{"formula": "TiAs4O12", "sg": "C2/c", "xc": "ML-r2SCAN+U shifted to the HSE06 gap", "theoretical maximum power conversion efficiency of a 0.5 μm thick solar cell from direct absorption [%]": 0.0}
{"formula": "In2O(AsO4)", "sg": "C2/c", "xc": "ML-r2SCAN shifted to the HSE06 gap", "theoretical maximum power conversion efficiency of a 0.5 μm thick solar cell from direct absorption [%]": 8.2}
{"formula": "Li2V2O3F6", "sg": "P-3", "xc": "ML-r2SCAN shifted to the HSE06 gap", "theoretical maximum power conversion efficiency of a 0.5 μm thick solar cell from direct absorption [%]": 0.0}
{"formula": "Sc2CrO6", "sg": "P321", "xc": "ML-r2SCAN shifted to the HSE06 gap", "theoretical maximum power conversion efficiency of a 0.5 μm thick solar cell from direct absorption [%]": 18.6}
{"formula": "BaCa6O(VO4)4", "sg": "R-3m", "xc": "ML-r2SCAN shifted to the HSE06 gap", "theoretical maximum power conversion efficiency of a 0.5 μm thick solar cell from direct absorption [%]": 0.0}
{"formula": "AcBi2O4I", "sg": "P21/m", "xc": "ML-r2SCAN shifted to the HSE06 gap", "theoretical maximum power conversion efficiency of a 0.5 μm thick solar cell from direct absorption [%]": 3.4}
{"formula": "Na2TiCr3AgS8", "sg": "P-1", "xc": "ML-r2SCAN shifted to the HSE06 gap", "theoretical maximum power conversion efficiency of a 0.5 μm thick solar cell from direct absorption [%]": 28.6}
{"formula": "C13H10NO2P", "sg": "C2", "xc": "ML-r2SCAN+rVV10 shifted to the HSE06 gap", "theoretical maximum power conversion efficiency of a 0.5 μm thick solar cell from direct absorption [%]": 0.0}
{"formula": "SrAg2Te2", "sg": "C2/c", "xc": "ML-r2SCAN+rVV10 shifted to the HSE06 gap", "theoretical maximum power conversion efficiency of a 0.5 μm thick solar cell from direct absorption [%]": 24.2}
{"formula": "ordered K1.5Na0.5LiAs", "sg": "Pm", "xc": "ML-r2SCAN+rVV10 shifted to the HSE06 gap", "theoretical maximum power conversion efficiency of a 0.5 μm thick solar cell from direct absorption [%]": 26.0}
{"formula": "SiTe2PS2", "sg": "R3", "xc": "ML-r2SCAN shifted to the HSE06 gap", "theoretical maximum power conversion efficiency of a 0.5 μm thick solar cell from direct absorption [%]": 18.6}
{"formula": "CaSiN2", "sg": "I2_12_12_1", "xc": "ML-r2SCAN shifted to the HSE06 gap", "theoretical maximum power conversion efficiency of a 0.5 μm thick solar cell from direct absorption [%]": 0.0}